- Zr$_{3}$Zn$_{2}$Al$_{3}$ (#63): ML-r²SCAN reflectance (λ = 550 nm) 46.9 %
- Ca$_{2}$ZnGa$_{7}$ (#115): ML-r²SCAN reflectance (λ = 550 nm) 59.8 %
- BaPdHf (#187): ML-r²SCAN reflectance (λ = 550 nm) 49.4 %
- ScIn$_{2}$Au$_{2}$ (#139): ML-r²SCAN reflectance (λ = 550 nm) 62.5 %
- Ti$_{4}$GaB$_{6}$ (#47): ML-r²SCAN reflectance (λ = 550 nm) 50.0 %
- Sr2IrPd4Si3 (Ama2): ML-r²SCAN reflectance (λ = 550 nm) 53.5 %
- YIrRhZn$_{2}$ (#129): ML-r²SCAN reflectance (λ = 550 nm) 59.6 %
- Cu$_{4}$Ag$_{5}$ (#139): ML-r²SCAN reflectance (λ = 550 nm) 76.9 %
- LaHfSb (#139): ML-r²SCAN reflectance (λ = 550 nm) 40.9 %
- GaTiAl6 (P4/mmm): ML-r²SCAN reflectance (λ = 550 nm) 67.8 %
- Fe$_{5}$SbSe$_{4}$ (#87): ML-r2SCAN+rVV10 reflectance (λ = 550 nm) 49.3 %
- LaZrSn$_{5}$Pd$_{8}$ (#160): ML-r²SCAN reflectance (λ = 550 nm) 52.7 %